Compound & Space group & Method & Estimated E$_g$ [eV] \\
\hline
Ir$_3$RhGe$_4$ & I4/mmm, no. 139 & ML-r2SCAN meta-GGA & 0.00 \\
CsCaGaS3 & Cmcm & ML-optB88-vdW & 2.16 \\